Surrogate-model predictions

P6₃/mmc Ru(0001) grown on P3̄c1 Mg₄Nb₂O₉(0001) by surrogate r2SCAN+rVV10 (remark: this method failed a lab check: work of separation) → work of interfacial separation 0.78 J/m²
Cmcm HfSi₂(010) grown on Fm3̄m YSe(100) by surrogate r2SCAN+rVV10 → work of interfacial separation 1.99 J/m²
Pnma Ni2Si(001) on P-62m Pt2Ge(11-21) by surrogate r2SCAN+rVV10 → work of interfacial separation 3.24 J/m²
Cmcm Y₃Ge₄(001) grown on P4̄m2 HgCdTe₂(100) [zincblende (110)] by surrogate r2SCAN+rVV10 (remark: this method failed a lab check: work of separation) → work of interfacial separation 1.15 J/m²